Compound	Functional	Remark	Electron Schottky barrier [eV]
V2AlC on 3C-SiC(110)	ML-r²SCAN with HSE06 band edges	this method failed a lab check	0.39